Output of a DFT surrogate for known or invented materials:

ML-r²SCAN run on tetragonal KTl2NpF8 (I-4m2) finished: hole mass = 4.8 m_e